Calculated results with some random noise added

α-quartz SiO2, single Si vacancy with Zr at a site normally held by Si as its nearest neighbour by approximate HSE06 (remark: Zr_Si–v_Si(-2) can rearrange into a lower defect; Zr_Si–v_Si(-2) may not be converged; Zr_Si–v_Si(-4) can rearrange into a lower defect; Zr_Si–v_Si(-4) has rearranged away from the named sites; Zr_Si–v_Si(-4) may not be converged; Zr_Si–v_Si can rearrange into a lower defect) -> -2/-4 level relative to the VBM 6.27 eV
HfZrO4, interstitial H atom in the +1 charge state, ordered ferroelectric by approximate r2SCAN -> migration barrier (within the (0 1 0) plane) 1.32 eV